Output of a DFT surrogate for known or invented materials.

1. Ni6PdO8 (Fm-3m, cubic): ML-r²SCAN electron effective mass mn* (density of states) 1.25 m_0
2. LiFe12O19 (P63/mmc, hexagonal): ML-r²SCAN+U effective mass of electrons in the (001) plane 2.36 m_0
3. Mg4CaS5 (R3m, rhombohedral): ML-r²SCANh calculated density 2.17 g cm⁻³
4. ThSe2(001) (Pnma) on top of GeS(100) (Pnma): ML-r²SCAN+rVV10 minimum interfacial distance 2.73 Å